Estimates, from a fitted model

# ML-estimated band gap energy [eV]
Ba₀.₉₇Sr₀.₀₃CeO₃: 4.06
GdMgPO (space group P4/nmm): 2.24
La₁.₉₅Tb₀.₀₅Zn₂PSbO₂: 1.05
Ca2Sr6Sb6Cl4O29: 4.24
AgHgInTe₃: 0.67
NaLi₂InSb₂: 0.74
Na0.9K0.1AsSe2: 1.88
K4Eu0.1Mn0.9As21: 1.10
Cs₂SnBr₅.₀₂Cl₀.₉₈: 3.19
Nd₀.₈Ce₁.₂S₃: 1.39
CsPb₀.₃₉Sn₀.₆₁I₃ (space group Pnma): 1.31
Be₃Al₂Ge₆O₁₈: 6.54